Estimates for ideal, clean interfaces

Task: estimate the estimated r2SCAN+rVV10 result for hexagonal Sr (10-10)/monoclinic TaSe<sub>3</sub> (10-2).
Answer: work of separation 2 J/m²

Q: What does estimated r2SCAN+rVV10 give for P6/mmm TaB2(0001) on P-3m1 CaI2(0001) (remark: this method failed a lab check: work of separation)?
A: The work of separation is 0.4 J/m².

Q: What does estimated r2SCAN+rVV10 give for Cmcm CrB(111) on R-3m Ba2NF(01-12) (remark: this method failed a lab check: work of separation)?
A: The work of separation is 0.9 J/m².

Task: estimate the estimated r2SCAN+rVV10 result for hexagonal MgB<sub>2</sub> (10-11)/cubic GaSb (110) (remark: this method failed a lab check: work of separation).
Answer: work of separation 1.2 J/m²

Q: What does estimated r2SCAN+rVV10 give for cubic ScRh<sub>3</sub> (110)/rhombohedral RbSmSe<sub>2</sub> (10-14) (remark: this method failed a lab check: work of separation)?
A: The work of separation is 1.6 J/m².

Q: What does estimated r2SCAN+rVV10 give for cubic InP (100)/cubic TiPtGe (100)?
A: The work of separation is 3.1 J/m².

Q: What does estimated r2SCAN+rVV10 give for a film of cubic Tl2PtCl6(111) on trigonal La2O2S(0001)?
A: The work of separation is 0.6 J/m².

Q: What does estimated r2SCAN+rVV10 give for P4/mmm MnIr(110) on Fd-3m C(100) (remark: this method failed a lab check: work of separation)?
A: The work of separation is 5.5 J/m².

Task: estimate the estimated r2SCAN+rVV10 result for monoclinic NbAs<sub>2</sub> (001)/orthorhombic K<sub>2</sub>Se<sub>3</sub> (110) (remark: this method failed a lab check: work of separation).
Answer: work of separation 1.4 J/m²

Q: What does estimated r2SCAN+rVV10 give for P4/mmm TiAlN2(001) [rock salt (100)] on Fd-3m LaMg2(100)?
A: The work of separation is 1.4 J/m².

Q: What does estimated r2SCAN+rVV10 give for P21/c TaON(100) on I4/mmm Ba4As2O(001)?
A: The work of separation is 1 J/m².

Q: What does estimated r2SCAN+rVV10 give for cubic Ni (100)/rhombohedral SmSI (0001) (remark: this method failed a lab check: work of separation)?
A: The work of separation is 0.7 J/m².

Task: estimate the estimated r2SCAN+rVV10 result for rhombohedral B<sub>13</sub>C<sub>2</sub> (01-15)/tetragonal MnPt (101).
Answer: work of separation 3.4 J/m²

Q: What does estimated r2SCAN+rVV10 give for monoclinic Ir<sub>4</sub>Si<sub>5</sub> (100)/cubic CoSi (111)?
A: The work of separation is 3.5 J/m².

Task: estimate the estimated r2SCAN+rVV10 result for tetragonal Pt<sub>3</sub>Ge (101)/rhombohedral HgIn (10-14).
Answer: work of separation 2.2 J/m²

Task: estimate the estimated r2SCAN+rVV10 result for Fm-3m Pd(110) on Cmcm Pd3S(001).
Answer: work of separation 2.9 J/m²

Q: What does estimated r2SCAN+rVV10 give for cubic YRh<sub>2</sub> (100)/cubic LaPt<sub>2</sub> (100)?
A: The work of separation is 4.3 J/m².

Q: What does estimated r2SCAN+rVV10 give for C2/m Ga4GeO8(001) on Pnma Ca2Si(001)?
A: The work of separation is 1.7 J/m².

Q: What does estimated r2SCAN+rVV10 give for hexagonal MnSb (10-11)/monoclinic Ni<sub>3</sub>Sn<sub>4</sub> (20-1)?
A: The work of separation is 2.2 J/m².

Task: estimate the estimated r2SCAN+rVV10 result for orthorhombic CaSnO<sub>3</sub> (001)/cubic GaP (110).
Answer: work of separation 1.3 J/m²

Task: estimate the estimated r2SCAN+rVV10 result for orthorhombic Ru<sub>5</sub>Si<sub>3</sub> (100)/orthorhombic Cu<sub>2</sub>ZnSiS<sub>4</sub> (110) (remark: this method failed a lab check: work of separation).
Answer: work of separation 1.7 J/m²

Q: What does estimated r2SCAN+rVV10 give for P3121 IrGe4(10-11) on Fm-3m Th(100)?
A: The work of separation is 2.7 J/m².

Task: estimate the estimated r2SCAN+rVV10 result for tetragonal Ba<sub>2</sub>SnO<sub>4</sub> (001)/orthorhombic SiSe<sub>2</sub> (010).
Answer: work of separation 0.2 J/m²

Task: estimate the estimated r2SCAN+rVV10 result for hexagonal Co (0001)/tetragonal RuO<sub>2</sub> (110).
Answer: work of separation 2.5 J/m²